K3OCl in Pm-3m, no. 221, vacancy on the O sublattice
functional: ML-HSE06
remark: further charges may be stable
(+/0) CTL above the VBM: 2.2 eV

CaIn2S4 in Cccm, no. 66, Sn-for-In substitution
functional: ML-r2SCAN with HSE06 band edges
remark: further charges may be stable
(+/0) CTL above the VBM: 2.3 eV

HfSi2P4 in R3m, no. 160, Nd-for-P substitution
functional: ML-r2SCAN with HSE06 band edges
remark: further charges may be stable; 4f levels left out
(+/0) CTL above the VBM: 0.4 eV

K4I2O9 in P63/mmc, no. 194, vacancy on the O sublattice
functional: ML-DD-RSH-CAM
remark: further charges may be stable
(+/0) CTL above the VBM: 3.1 eV